Estimates, from a fitted model

# ML-estimated Debye temperature θ_D [K]; ML-estimated formation enthalpy per atom [eV/atom]
HgPtY, 196, -0.85
Re7Br3, 221, -0.09
BaNiSb3, 223, -0.61
Sm0.091Ir0.819Se2, 255, -0.53
InP2Au, 217, -0.15
La4N6Rh (R-3c), 352, -1.25
Ru4Re2S8, 340, -0.53
Ag3CeB2, 263, -0.17
Te1.45MoSe0.55, 222, -0.43
Cr3As3Se2, 293, -0.44
PrPt3, 242, -0.81
NaFe0.79Cu0.21As, 277, -0.39
In4Te10S, 161, -0.29
Ba2CuSe3, 206, -1.64
Ba0.816La0.034Ir4As12, 306, -0.54
MnAgAs, 226, -0.13